ML-r²SCAN gives tetragonal GdAl$_{2}$InPd$_{4}$ intermetallic (P4/mmm, No. 123) a longitudinal sound velocity of 4.48 km s⁻¹.